Q: What does ML-r2SCAN with HSE06 band edges give for a CuSe$_2$ contact to SiGe(110) (remark: this method failed a lab check)?
A: The electron injection barrier is 0.52 eV.